- ML WSe2 contacted by RuO2(110): ML-r²SCAN+rVV10 with HSE06 band edges (remark: this method failed a lab check) barrier height ΦBn 1.63 eV
- ML WSSe (Se side down) contacted by Al(111): ML-r²SCAN+rVV10 with HSE06 band edges (remark: this method failed a lab check) barrier height ΦBn 0.87 eV